Machine-learning estimates, not calculations

bcc Cr(111)/orthorhombic Mo2C(101) interface by ML-estimated r2SCAN+rVV10 => W_sep 4.6 J/m²
cubic TaC(100)/cubic LaPd3(100) interface by ML-estimated r2SCAN+rVV10 => W_sep 2.6 J/m²
fcc Th(111)/monoclinic TaSe3(10-1) interface by ML-estimated r2SCAN+rVV10 => W_sep 2.2 J/m²
rhombohedral Al2O3(01-12)/rhombohedral IrF3(10-11) interface by ML-estimated r2SCAN+rVV10 => W_sep 1.7 J/m²